Provenance: each value below was estimated by a machine-learned model emulating the named method, and none was calculated or measured. Some random noise has been added.

Note that the estimated r2SCAN best-site segregation energy (interface minus semiconductor interior) for interstitial H at the buried interface of amorphous CaO-covered Si(001) (remark: an idealized interface; a learned potential made the glass) is -1.3 eV.
System: Al on a host lattice site located at the Si(111)/YB2 (relaxed from COD 1510853) boundary (remark: an idealized interface); functional: estimated r2SCAN; dopant segregation energy (positive if the dopant prefers the semiconductor interior to every interface site): -0.5 eV.
For the segregation energy (negative when the best interface site is more stable than a site inside the semiconductor) of substitutional Sn at the plane of contact between Hf5Si3 (Mn5Si3 type) and Ge(111) (remark: an idealized interface), estimated r2SCAN yields -0.19 eV.
Estimated r2SCAN puts the dopant segregation energy (positive if the dopant prefers the semiconductor interior to every interface site) for Gd on SiGe(110) with interstitial Mn at the interface (remark: an idealized interface) at about -4.05 eV.
For the H_i defect at the plane of contact between amorphous La2O3 and Si(001) (remark: an idealized interface; a learned potential made the glass), the estimated r2SCAN segregation energy is about -0.7 eV.
The dopant segregation energy that estimated r2SCAN assigns to the Sb_Si substitutional defect in the interfacial region of Tl/Si(001) (remark: an idealized interface) is -1.9 eV.
Estimated r2SCAN | an interstitial Al atom at the interface between Er and Si(110) (remark: an idealized interface) | segregation energy (energy change on moving the dopant from inside the semiconductor to its most stable interface site) | -3.0 eV
Checked the estimated r2SCAN segregation energy per atom (most stable interface position minus a position inside the semiconductor) for the Sn_Si substitutional defect at the boundary between Si(001) and a film of TiAl (L10) (remark: an idealized interface) and got 0.1 eV.
We consider C at an interstitial site at the junction of WGe2 and Si(110) (remark: an idealized interface), for which the estimated r2SCAN energy of segregation (dopant at the optimal interface site minus dopant in the semiconductor) is about -1.3 eV.
Our estimated r2SCAN estimate of the interface segregation energy for the W/Si(001) heterointerface hosting the H interstitial (remark: an idealized interface) is about -1.0 eV.
The estimated r2SCAN number for the energy of segregation (dopant at the optimal interface site minus dopant in the semiconductor) of Ru at an interstitial site at the plane of contact between Zr and Si(111) (remark: an idealized interface) is -2.9 eV.
Estimated best-site segregation energy for the VCoSi (relaxed from COD 8102916)/Si(111) heterointerface hosting the Zr interstitial (remark: an idealized interface) (estimated r2SCAN): -2.6 eV.
Within estimated r2SCAN, the interfacial dopant segregation energy for N occupying one Si site in the interfacial region of NbB2/Si(110) (remark: an idealized interface) comes to -2.0 eV.
